Crystal; Method; Remark; Energy of formation (E_form) [eV atom⁻¹]
amorphous arsenic-tellurium-selenium (17 at.% As, 59 at.% Te and 24 at.% Se); ML-r2SCAN+D3; a learned potential made the glass; 0.1
melt-quenched amorphous Ti0.47Si0.41Sc0.12O1.94; ML-r²SCAN; a learned potential made the glass; -3.0
melt-quenched amorphous aluminum silicon strontium oxynitride (Si/(Al+Si+Sr) = 0.32, Sr/(Al+Si+Sr) = 0.1, N/(N+O) = 0.12); ML-r²SCAN; a learned potential made the glass; -2.8
amorphous Sc62Y38 oxynitride with 21% N; ML-r²SCAN; a learned potential made the glass; -3.0
melt-quenched amorphous Si0.5Ge0.27Sc0.23O1.89; ML-r²SCAN; a learned potential made the glass; -2.8
melt-quenched amorphous silicon yttrium aluminum oxynitride (Y/(Si+Y+Al) = 0.33, Al/(Si+Y+Al) = 0.13, N/(N+O) = 0.3); ML-r²SCAN; a learned potential made the glass; -2.6
amorphous Ti62As38 oxide; ML-r²SCAN; a learned potential made the glass; -2.5
melt-quenched amorphous Y0.48Si0.42Mg0.1O1.66; ML-r²SCAN; a learned potential made the glass; -3.4
melt-quenched amorphous Si0.48Al0.29Sr0.23O1.63; ML-r²SCAN; a learned potential made the glass; -3.1
melt-quenched amorphous Ge0.16Te0.09Se0.75; ML-r2SCAN+D3; a learned potential made the glass; 0.0
melt-quenched amorphous Ga0.1Ge0.24As0.34Te0.29S0.03; ML-r2SCAN+D3; a learned potential made the glass; 0.0
amorphous Mg39Si38Ta12Al11 oxide; ML-r²SCAN; a learned potential made the glass; -3.0
melt-quenched amorphous Si0.22Se0.78; ML-r2SCAN+D3; a learned potential made the glass; -0.2
amorphous As55Mg26Ta19 oxide; ML-r²SCAN; a learned potential made the glass; -2.4
melt-quenched amorphous Sc0.42Si0.4Al0.18O1.7; ML-r²SCAN; a learned potential made the glass; -3.2
melt-quenched amorphous silicon aluminum scandium oxynitride (Al/(Si+Al+Sc) = 0.16, Sc/(Si+Al+Sc) = 0.04, N/(N+O) = 0.09); ML-r²SCAN; a learned potential made the glass; -2.8
amorphous As13Te69Se18; ML-r2SCAN+D3; a learned potential made the glass; 0.1
amorphous Si53Al17Sc18La12 oxynitride with 31% N; ML-r²SCAN; a learned potential made the glass; -2.6
amorphous As33Ge10Se46Te11; ML-r2SCAN+D3; a learned potential made the glass; 0.0
melt-quenched amorphous Ge0.06Si0.14Se0.68S0.12; ML-r2SCAN+D3; a learned potential made the glass; -0.2
melt-quenched amorphous silicon lanthanum aluminum oxynitride (La/(Si+La+Al) = 0.33, Al/(Si+La+Al) = 0.3, N/(N+O) = 0.08); ML-r²SCAN; a learned potential made the glass; -3.1
melt-quenched amorphous Ge0.25Sb0.15Se0.6; ML-r2SCAN+D3; a learned potential made the glass; -0.2
melt-quenched amorphous As0.25Sb0.17Te0.58; ML-r2SCAN+D3; a learned potential made the glass; 0.1
melt-quenched amorphous silicon aluminum oxynitride (Al/(Si+Al) = 0.47, N/(N+O) = 0.39); ML-r²SCAN; a learned potential made the glass; -2.2
amorphous Ga66Sc26Ta8 oxide; ML-r²SCAN; a learned potential made the glass; -2.6
amorphous Cr70Al22Ti8 oxynitride with 37% N; ML-r²SCAN; a learned potential made the glass; -1.9
melt-quenched amorphous magnesium silicon oxynitride (Si/(Mg+Si) = 0.49, N/(N+O) = 0.23); ML-r²SCAN; a learned potential made the glass; -2.5
amorphous As57Y43 oxynitride with 20% N; ML-r²SCAN; a learned potential made the glass; -2.4
amorphous Sb24Si18Ge7Te32Se19; ML-r2SCAN+D3; a learned potential made the glass; 0.0
melt-quenched amorphous As0.35Se0.12S0.53; ML-r2SCAN+D3; a learned potential made the glass; 0.0
melt-quenched amorphous Si0.63Ta0.31La0.06O2.12; ML-r²SCAN; a learned potential made the glass; -3.0
melt-quenched amorphous Si0.08Te0.6S0.32; ML-r2SCAN+D3; a learned potential made the glass; 0.0